Estimated by a model fitted to DFT

[surrogate r2SCAN+rVV10] Pm-3m HoHg(100) on P63/mmc V2GaC(0001): separation work = 3.39 J/m²
[surrogate r2SCAN+rVV10] film of P4/mmm MnPt(101) on Fm-3m Rh2P(100): separation work = 4.07 J/m²
[surrogate r2SCAN+rVV10] film of Pm-3m YPd3(100) on Pnma Cr3C2(100): separation work = 3.86 J/m²
[surrogate r2SCAN+rVV10] P6/mmm YB2(10-11) on Immm V3B4(001): separation work = 3.83 J/m²
[surrogate r2SCAN+rVV10] Li(110) bonded to tungsten carbide-type MoC(10−11) (remark: this method has passed no lab check, and failed one on pairs that react): ideal work of separation (W_sep) = 2.09 J/m²
[surrogate r2SCAN+rVV10] film of I4_1md NbAs(001) on R-3m RbYS2(0001) (remark: this method failed a lab check: work of separation): separation work = 0.25 J/m²
[surrogate r2SCAN+rVV10] film of Pm-3m HoHg(110) on Cmc2_1 Bi2GeO5(100) (remark: this method failed a lab check: work of separation): separation work = 2.66 J/m²
[surrogate r2SCAN+rVV10] film of Fd-3m NdPt2(110) on Cmc2_1 Sr2Nb2O7(010) (remark: this method failed a lab check: work of separation): separation work = 1.37 J/m²
[surrogate r2SCAN+rVV10] film of P-6m2 InSe(0001) on I-42d CaGeN2(100): separation work = 0.5 J/m²
[surrogate r2SCAN+rVV10] V(110) on Re-ended ReB2(0001) (rhenium diboride structure) (remark: this method has passed no lab check, and failed one on pairs that react): ideal work of separation (W_sep) = 6.05 J/m²
[surrogate r2SCAN+rVV10] film of C2/m Ni3Sn4(100) on Im-3m W(110): separation work = 3.61 J/m²
[surrogate r2SCAN+rVV10] film of Pm-3m Ni3Si(110) on P-3m1 La2O3(01-11) (remark: this method failed a lab check: work of separation): separation work = 1.92 J/m²
[surrogate r2SCAN+rVV10] film of I4/mmm NbGa3(112) on F-43m GaN(110) (remark: this method failed a lab check: work of separation): separation work = 2 J/m²
[surrogate r2SCAN+rVV10] film of Pnnm In4Se3(010) on Fm-3m KCl(100): separation work = 0.14 J/m²
[surrogate r2SCAN+rVV10] film of Pm-3m LuPd(110) on P4_2/mnm ZnSb2O6(101) (remark: this method failed a lab check: work of separation): separation work = 4.01 J/m²
[surrogate r2SCAN+rVV10] P4/mmm MnGa(001) on P-3m1 Li2CeP2(10-11) (remark: this method failed a lab check: work of separation): separation work = 1.99 J/m²